KGaSi3O8 feldspar [P-1] / ML-r²SCAN (remark: without LO-TO splitting) / top zone-centre optical mode: 1172 cm⁻¹
Ga2TaO5 [Pna21] / ML-r²SCAN / bulk elastic modulus: 154 GPa
YCo5 on α-Ga2O3(0001) / ML-r²SCAN / interfacial energy γ: -2.10 J/m^2
Sr2MgTeO6 [R-3] / ML-HSE / optical dielectric constant: 3.34
zinc silicate (Zn2SiO4) [I-42d], H in an interstitial position (H_i), in the growth limit that most favours this defect / ML-r²SCAN with HSE06 band edges (remark: further charges may be stable) / defect formation energy at mid-gap: 0.51 eV
(10-17) Cs3AlCuPt surface [R-3m] / ML-r²SCAN / surface energy σ: 0.12 J/m^2
KSbO3/SrZrO3 heterojunction, pseudomorphic on Ba0.5Sr0.5TiO3(001) / an ML model of a dielectric-dependent hybrid+SOC (remark: this method failed a lab check) / conduction band offset ΔEc (positive if lower in the first layer): 3.95 eV
SnTe(100) covered by Ba3GeO(010) / ML-r²SCAN+rVV10 (remark: this method failed a lab check) / work per unit area to separate the interface into two free surfaces: 0.86 J/m^2
Mn2CdTe3 [Cc] / ML-HSE06+D3 / ΔHf: -0.56 eV/atom
Ba3BeZn3PbF16 [P-31c] / ML-HSE / predicted band gap Eg: 6.82 eV
I-4 Ni3P(110) on R-3m B6P(01-12) / ML-r²SCAN+rVV10 with HSE06 band edges (remark: this method failed a lab check) / barrier height ΦBn: 1.63 eV
amorphous silicon lead aluminum oxide (Pb/(Si+Pb+Al) = 0.31, Al/(Si+Pb+Al) = 0.05) / ML-r²SCAN+rVV10 (remark: a learned potential made the glass) / E_form: -2.60 eV/atom
SrLaPTe [R3m] / ML-r²SCAN+rVV10 (remark: without LO-TO splitting) / top zone-centre optical mode: 231 cm⁻¹
zinc-blende beryllium telluride, Li in an interstitial position (Li_i), in the growth limit that most favours this defect / ML-r²SCAN with HSE06 band edges (remark: further charges may be stable) / defect formation energy at mid-gap: 1.32 eV
antimony (Sb) [R-3m], single copper impurity atom / ML-r²SCAN+rVV10 / heat of solution with respect to the pure elemental solute: 1.14 eV
(1 0 0) Y3FeGe3Bi2O15 surface [C2/c] / ML-r²SCAN / valence band maximum below the vacuum level: 5.69 eV
Ba0.5Sr0.5Hf0.75Ti0.25O3/LaInO3 on LaInO3(001) / an ML model of a dielectric-dependent hybrid+SOC (remark: this method failed a lab check) / conduction band offset ΔEc (positive if lower in the first layer): 0.51 eV
AgInTeSe [Cc], N on Se's site / ML-DD-RSH-CAM (remark: further charges may be stable) / charge-state transition level (0/-1) referenced to the VBM: 0.10 eV
a-GaPO4 on top of Si / ML-r²SCAN with hybrid band edges (remark: a learned potential made the glass; this method failed a lab check) / conduction band offset ΔEc (positive if lower in the semiconductor): 1.85 eV
AlP/GaAsSb (18.75% Sb) heterojunction, pseudomorphic on AlSb(001) / ML-HSE06+SOC (remark: this method failed a lab check) / valence band offset ΔEv (positive if lower in the second layer): -0.78 eV
Ba3ZnOs2O9 [P-3m1] / ML-HSE / optical dielectric constant: 5.43
CaInF5 [C2/c], substitutional Sn on the In site (SnIn) / ML-DD-RSH-CAM (remark: further charges may be stable) / charge-state transition level (+1/0) referenced to the VBM: 8.43 eV
Tl2Sb2O(PO4)2 [P21] / ML-r²SCAN / ΔHf: -1.83 eV/atom
Zn13Cd5Te6S12 [P-1], S-on-Zn antisite (SZn) / ML-r²SCAN+rVV10 with HSE06 band edges (remark: further charges may be stable) / charge-state transition level (0/-1) referenced to the VBM: 1.14 eV